# Learned estimates of DFT results for known or invented materials

Task: estimate the ML-r2SCAN+rVV10 result for Rh(001) on V2C(111) (ζ-Fe2N structure) (remark: this method failed a lab check).
Answer: work of separation 4.91 J/m^2

Q: What does ML-r2SCAN+rVV10 give for K(110) on CaO(001) (rock salt structure) (remark: this method failed a lab check)?
A: The work of separation is 0.19 J/m^2.

Q: What does ML-r2SCAN+rVV10 give for Zn(0001) deposited on LiYF4(112) (remark: this method failed a lab check)?
A: The work of separation is 0.31 J/m^2.

Q: What does ML-r2SCAN+rVV10 give for Ir(001) on Nb2C(0001) (anti-CdI2 structure) (remark: this method failed a lab check)?
A: The work of separation is 6.55 J/m^2.